Estimated by a model fitted to DFT

compound, space group, case, theory, result
bixbyite In2O3, Ia-3, W_In-W_In complex, ML-estimated HSE06, binding energy (attraction positive) for W_In(+3) + W_In(+3) → W_In–W_In(+6) -2.49 eV
α-quartz SiO2, -, complex of scandium in place of one silicon atom and a Zr_Si substitution, surrogate HSE06, binding energy at E_F = mid-gap -0.18 eV
α-Al2O3, R-3c, Sn on the Al sublattice and Ca on the Al sublattice on neighbouring sites, ML-predicted HSE06, binding energy (positive if they attract) (Ca_Al(-1) + Sn_Al(+1) → Ca_Al–Sn_Al(0)) 0.62 eV
zinc-blende GaAs, -, nearest-neighbour pair of the C_i defect and a single P atom replacing Ga, estimated HSE06, association energy for P_Ga(0) + C_i(0) → P_Ga–C_i(0) 1.66 eV
cubic ZnTe, -, W on the Zn site beside substitutional Ga on the Zn sublattice, estimated HSE06, fixed-charge binding energy (q = 0) 0.41 eV
zinc-blende ZnSe, -, P on Se's site next to Re on Zn's site, ML-HSE06, binding energy (attraction positive) for P_Se(-1) + Re_Zn(+2) → P_Se–Re_Zn(+1) 1.29 eV
polar orthorhombic HfO2, -, single Ca atom replacing Hf and the Zr-on-Hf substitution side by side, estimated HSE06, "energy lowering upon pairing, Ca_Hf(0) + Zr_Hf(0) → Ca_Hf–Zr_Hf(0) 0.07 eV"
4H-SiC, -, Si_i interstitial beside a fluorine atom occupying a carbon site, ML-predicted HSE06, complex binding energy for total charge 0 4.77 eV
orthorhombic Si2N2O, -, B on Si's site next to Li on Si's site, estimated HSE06, complex binding energy for total charge 0 1.47 eV
β-Si3N4, P63/m, Ca on Si's site next to Ta on Si's site, ML-HSE06, complex binding energy with E_F at the valence band's top 0.38 eV
m-ZrO2, -, Si substituting for Zr next to a W_Zr substitution, surrogate HSE06, energy gain upon Si_Zr(-2) + W_Zr(-1) → Si_Zr–W_Zr(-3) -0.26 eV
"hafnon, HfSiO4", -, Be occupying one Si site in the first coordination shell of the K_i defect, ML-HSE06, binding energy associated with Be_Si(-2) + K_i(-1) → Be_Si–K_i(-3) -0.26 eV
rock-salt MgO, -, Ga on Mg's site next to interstitial Mn, estimated HSE06, fixed-charge binding energy (q = -1) 0.93 eV
"In0.5Ga0.5As, with In and Ga in alternate (001) planes (the real alloy is mostly random)", -, Cu occupying one Ga site with interstitial F as its nearest neighbour, surrogate HSE06, binding energy for Cu_Ga(-1) + F_i(-1) → Cu_Ga–F_i(-2) 0.04 eV
zinc-blende BAs, -, Cl_i-Cl_i pair, estimated HSE06, binding energy (positive if they attract) (Cl_i(-1) + Cl_i(-1) → Cl_i–Cl_i(-2)) 0.37 eV
HfZrO4, Pc, "Ta substituting for Hf next to a Li atom at an interstitial site, an ordered alloy", ML-predicted HSE06, charge-neutral pair binding energy 0.69 eV